Estimates, from a fitted model

compound | ML-estimated band gap [electronvolts]
ZrP2H4O9: 6.3
Na2BaSnSe0.29S3.71 (space group I-4, no. 82): 2.9
RhCu(PS3)2: 1.8
CsAs(PO4)2: 5.2
Cd7GeSb3P11: 1.2
Ba1.92Cd0.08TiO3F2: 3.6
Cu1.92N0.09O0.594S0.396 (space group Pn-3m, no. 224): 2.1
LiSm3(BrO2)2: 5.0